Surrogate-model predictions

Task: estimate the surrogate r2SCAN+rVV10 result for P4/mmm FePt(100) on P-3m1 HfS2(0001) (remark: this method failed a lab check: work of separation).
Answer: work of separation 1.4 J/m²

Q: What does surrogate r2SCAN+rVV10 give for CdGeAs₂ (100) (I4̄2d) covered by CoGe₂ (110) (Cmce) (remark: this method failed a lab check: work of separation)?
A: The work of separation is 1.9 J/m².

Q: What does surrogate r2SCAN+rVV10 give for NaInSe₂ (011̄2) (R3̄m) covered by NdNbO₄ (010) (C2/c)?
A: The work of separation is 0.5 J/m².

Q: What does surrogate r2SCAN+rVV10 give for Cr₃Si (100) (Pm3̄n) covered by NbP (001) (I4₁md)?
A: The work of separation is 4.4 J/m².

Q: What does surrogate r2SCAN+rVV10 give for BN (0001) (P6₃/mmc) covered by Cu (100) (Fm3̄m) (remark: this method failed a lab check: work of separation)?
A: The work of separation is 0.4 J/m².

Q: What does surrogate r2SCAN+rVV10 give for VTc (111) (Pm3̄m) covered by Cu (111) (Fm3̄m)?
A: The work of separation is 3.8 J/m².

Q: What does surrogate r2SCAN+rVV10 give for HfPdSn (100) (F4̄3m) covered by InAs (100) (F4̄3m)?
A: The work of separation is 2.5 J/m².

Q: What does surrogate r2SCAN+rVV10 give for Zr(0001) on Si-ended Ti3SiC2(0001) (312 MAX structure) (remark: this method has passed no lab check, and failed one on pairs that react)?
A: The work of separation is 4.4 J/m².

Q: What does surrogate r2SCAN+rVV10 give for P42/mnm CrO2(100) on I4/mcm V5Si3(110)?
A: The work of separation is 3.7 J/m².

Task: estimate the surrogate r2SCAN+rVV10 result for RuAl₂ (001) (Fddd) covered by Pd₁₃Te₃ (111) (Fd3̄m) (remark: this method failed a lab check: work of separation).
Answer: work of separation 3.4 J/m²

Task: estimate the surrogate r2SCAN+rVV10 result for CoSi (100) (P2₁3) covered by HfIr₃ (100) (Pm3̄m).
Answer: work of separation 4.8 J/m²

Task: estimate the surrogate r2SCAN+rVV10 result for Ni(111) on Ni2B(101) (CuAl2 structure) (remark: this method has passed no lab check, and failed one on pairs that react).
Answer: work of separation 4.2 J/m²